Machine-learning estimates for materials that may not exist (not first-principles results):

- Ga2NH (P3m1), (11-20) surface: ML-r2SCAN meta-GGA γ_surf 1.08 J m-2
- W3Sb (Cmcm): ML-r2SCAN meta-GGA (remark: without LO-TO splitting) highest-frequency Γ mode without LO–TO splitting 249 1/cm
- amorphous HfO2 with a GaMn metal gate, interfacial oxygen 2 nm⁻²: ML-r2SCAN meta-GGA (remark: a learned potential made the glass) unrelaxed Wad 1.67 J m-2
- Kochi's catalyst (Li2CuCl4) (C2/m, monoclinic), interchange of one Cl atom and one Li atom, charge: 0: ML-r2SCAN meta-GGA formation energy of a close antisite pair 2.72 eV
- Cu3Au(111)/rock salt-type LiF(110) interface: ML-r2SCAN+rVV10 with HSE06 band edges n-type barrier height 6.16 eV
- TaTi2ReSi2 (Cm, monoclinic): ML-r2SCAN meta-GGA ωp 2.27 eV
- interface of Zn0.5625Cd0.4375Se with In0.375Al0.25Ga0.375As0.25Sb0.75 on a (001) InP substrate: ML-HSE06 + SOC (remark: this method failed a lab check) conduction band discontinuity ΔEc (positive if higher in In0.375Al0.25Ga0.375As0.25Sb0.75) 0.46 eV
- Cu3Au(111)/thortveitite-type Sc2Si2O7(111) interface: ML-r2SCAN+rVV10 (remark: this method failed a lab check) work of separation 0.72 J m-2
- KLi2PTe4 (I-42m), at 300 K: ML-r2SCAN meta-GGA κL (isotopically pure) 0.80 W/(m·K)
- Ba3LaMg8(BiO4)8 (P3): ML-PBE0 heat of formation -1.82 eV/atom
- amorphous HfO2 with a Zn3V metal gate: ML-r2SCAN meta-GGA (remark: a learned potential made the glass) unrelaxed Wad 1.12 J m-2
- ScTiZn2 (Fm-3m, cubic): ML-r2SCAN meta-GGA ωp 3.04 eV
- Y3Zn3SnI3Br8 (Pnma): ML-r2SCAN+rVV10 bulk modulus B0 14.5 GPa
- amorphous SiO2–HfO2 dielectric stack incorporating a layer of Ge–Na–O with cation fractions of 50% Ge and 50% Na: ML-r2SCAN meta-GGA (remark: a learned potential made the glass; this method failed a lab check; the HfO2 is largely crystalline) threshold-voltage change (ΔVTH) -0.867 V
- Ba3ZrN3 (Cmce, orthorhombic): ML-r2SCAN+rVV10 ωp 1.50 eV
- glassy Se-Ge (35 at.% Ge, balance Se): an ML model of a learned potential density 4.05 g/cm^3
- Cu3Au(111) on BaF2(111) (fluorite structure): ML-r2SCAN+rVV10 with HSE06 band edges n-type barrier height 3.69 eV
- MgTl2Te2Se2 (C2, monoclinic): ML-r2SCAN and r2SCAN+rVV10 static k value 16.5
- AlAs(110)/Sb2Se3(101) interface, fit 2: ML-r2SCAN+rVV10 (remark: this method failed a lab check) work of separation 0.44 J m-2
- amorphous Sb86La14 oxide: ML-HSE06 hybrid DFT (remark: a learned potential made the glass) estimated band gap including tail states 3.62 eV
- amorphous Sn0.7Hf0.3O1.3–4H-SiC interface: ML-r2SCAN with hybrid band edges (remark: a learned potential made the glass; this method failed a lab check) conduction band discontinuity (Sn0.7Hf0.3O1.3 relative to 4H-SiC) -1.08 eV
- LiSc2NbN4 (Pmn21, orthorhombic): ML-HSE06 hybrid DFT estimated VBM–CBM gap 3.26 eV
- glassy Al20.4B9.8Si9O56N4.9: ML-r2SCAN+rVV10 (remark: a learned potential made the glass) density 2.64 g/cm^3
- C8H9BrN2O4 (P-1, triclinic), (001) slab: ML-r2SCAN+rVV10 ionization potential (IP) 5.95 eV
- glassy aluminum hafnium zirconium oxide (Al0.39Hf0.35Zr0.26O1.805): ML-r2SCAN+rVV10 (remark: a learned potential made the glass) per-atom formation energy -3.53 eV/atom
- Li2Te(110) contacted by Ni3Si(100), fit 2: ML-r2SCAN+rVV10 with HSE06 band edges (remark: this method failed a lab check) n-type barrier height 0.92 eV
- perovskite calcium hafnium sulfide, Nb_Hf defect: ML-r2SCAN with HSE06 band edges (remark: further charges may be stable) (0/1-) charge transition level above the VBM 1.77 eV
- Hg2Sr2ZnTe5 (I-4m2, tetragonal), (001) slab, from the bulk band edges: ML-HSE06 hybrid DFT ionization potential (IP) 5.36 eV
- BiRhO3 (C2/m, monoclinic): ML-r2SCAN meta-GGA clamped-ion permittivity ε∞ computed with the r2SCAN functional 9.1
- amorphous SiO2/HfO2 with an oxide layer of 75% V and 25% Hg: ML-r2SCAN meta-GGA (remark: a learned potential made the glass; this method failed a lab check; the HfO2 is largely crystalline) threshold-voltage change (ΔVTH) -0.451 V
- interface of Cd0.4375Mg0.5625S0.8125Te0.1875 with AlAs0.875P0.125 on a (110) InP substrate: ML-HSE06 + SOC (remark: this method failed a lab check) valence band discontinuity ΔEv (positive if higher in Cd0.4375Mg0.5625S0.8125Te0.1875) -0.95 eV
- Cs2Ca4SiAs2 (P-3m1), interstitial As: ML-HSE06 hybrid DFT (remark: further charges may be stable) (0/1-) charge transition level above the VBM 0.82 eV